# Approximate values from a learned model for known or invented materials

Crystal	Symmetry	Case	Functional	Result
K2NaGaAs2	Ibam, No. 72	-	ML-r2SCAN+rVV10	average phonon frequency 135 cm-1
LaCo4B4	Immm	-	ML-DFT (r2SCAN)	spin polarization ratio at the Fermi energy (absolute value) 0.3 %
K3AlO3	C2/m, No. 12	temp. 300 K	ML-DFT (r2SCAN)	median free path ℓ of the phonons that carry heat 4.9 nm
CaSn2O5	Pbam	-	ML-DFT (r2SCAN)	highest polar longitudinal optical phonon frequency 737 cm-1